Machine-learning estimates, not calculations

1. quartz (SiO2) (space group P3_221), copper–silicon complex (CuSi–SiO): surrogate DFT-HSE06 (remark: shallow levels aren't counted) E_CBM - E(−1/+1) 4.19 eV
2. wurtzite GaN (space group P63mc), F on N's site next to Y on Ga's site: ML-estimated DFT-HSE06 (remark: shallow levels aren't counted) E_CBM - E(0/+2) 0.66 eV
3. 4H-SiC (space group P6_3mc), tellurium–vacancy complex (TeC–VSi): ML-DFT-HSE06 (remark: shallow levels aren't counted) E_CBM - E(−1/0) 1.08 eV
4. tetragonal SrTiO3 (space group I4/mcm), barium–nitrogen complex (Ba_Sr–N_i): ML-estimated DFT-HSE06 (remark: shallow levels aren't counted) E_CBM - E(+2/+3) 2.65 eV